## glassy Al₁₂.₄Si₁₂B₁₀.₉La₂.₃O₆₂.₄
ML-r²SCAN+rVV10 results
remark: a learned potential made the glass
formation energy E_f: -2.97 eV/atom

## Mo₃In–a-ZrO₂ interface
ML-r2SCAN results
remark: a learned potential made the glass; this method failed a lab check
WF_eff: 4.06 eV